Approximate values from a learned model for known or invented materials (not first-principles results).

[ML-r²SCAN+rVV10] Ag3AlRb3P13 (space group C2/m): predicted least direct gap = 1.43 eV